Ra₅Si₂As [I4/mcm]
functional: ML-r²SCAN
predicted band gap: 0.0 eV

Nb₅Si₂Ga [I4/mcm]
functional: ML-r²SCAN
energy of formation: -0.6 eV/atom

a-Ge₃₃Sb₉Te₅₈ (at.%)
functional: ML-r2SCAN with HSE06's shift
remark: a learned potential made the glass; this method failed a lab check
predicted Tauc gap: 0.5 eV

ScNi on a H-terminated diamond(110) substrate
functional: ML-r2SCAN with HSE06 band edges
remark: this method failed a lab check
electron barrier: 4.4 eV

largely disordered yttrium gate electrode on a-ZrO₂, with 2 interfacial O atoms per nm²
functional: ML-r²SCAN
remark: a learned potential made the glass; this method failed a lab check
effective work function: 3.5 eV

TiNiLa₂S₅ [P4/mmm], V_Ti migration, path: the easiest
functional: ML-r2SCAN+rVV10 on a learned potential's paths
migration barrier: 1.8 eV

Sc₂Hf₃CaN₅ [Pm]
functional: ML-r²SCAN
shear modulus: 136 GPa

amorphous Ti81Nb9La5Si5 oxide
functional: ML-r2SCAN+rVV10
remark: a learned potential made the glass
Young's modulus: 113 GPa

K2Ba2As2Se3S28 [Cc]
functional: ML-DD-r2SCANH with spin-orbit coupling
predicted band gap: 3.5 eV

HfIr₃ on a 6H-SiC(0001) substrate
functional: ML-r²SCAN
interface energy: 1.3 J/m²

GaAs₀.₂₅Sb₀.₇₅–In₀.₇₅Al₀.₂₅P heterointerface, (001) orientation, at the in-plane lattice constant of GaAs
functional: ML-HSE06+SOC
remark: this method failed a lab check
hole barrier from the first layer into the second: 1.4 eV

LaAuSb2 [P4/nmm], (001) surface
functional: ML-r2SCAN+rVV10
work function: 4.8 eV

palladium(111)/1L MoSi₂N₄ contact
functional: ML-r2SCAN+rVV10 with HSE06 band edges
remark: this method failed a lab check
electron barrier: 0.7 eV

aluminum fluoride (01−12) with a lithium(110) overlayer
functional: ML-r2SCAN+rVV10
remark: this method failed a lab check
work of separation: 1.0 J/m²

Al(001) on TaC(001) (rock salt structure)
functional: ML-r2SCAN+rVV10
remark: this method failed a lab check
work of separation: 1.8 J/m²

Zr₂N₂Se [P6₃/mmc], Cl_Se center
functional: ML-r2SCAN with HSE06 band edges
remark: further charges may be stable
transition level above valence band (+1/0): 1.2 eV

Mn2WO6 [P4/nmm]
functional: ML-r2SCAN+U
predicted band gap: 0.4 eV

a-Al₀.₃₄Si₀.₃₃Hf₀.₃₃O₁.₄₇N₀.₂₄
functional: ML-r2SCAN+rVV10
remark: a learned potential made the glass
Young's modulus: 131 GPa

Ru₄Co₃CuO₁₂ [Im-3]
functional: ML-r²SCAN
shear modulus: 80 GPa

ZnIn₂S₄ (zinc indium sulfide) [Fd-3m], (111)-oriented surface, from the bulk band edges
functional: ML-r²SCAN
ionization energy: 6.2 eV

MAX-phase GaCr₂N, V_Ga⁰ center, Ga-rich
functional: ML-LDA
defect formation energy: 1.6 eV

PbGe₁₅O₃₂ [C2]
functional: ML-r²SCAN
mean electron mass: 0.3 m_e

Y₂Au on an AlGaN₂(000-1) substrate
functional: ML-r2SCAN with HSE06 band edges
remark: this method failed a lab check
electron barrier: 1.7 eV

FeY₂La₂Sb₂S₁₀ [P1]
functional: ML-r²SCAN
energy of formation: -1.6 eV/atom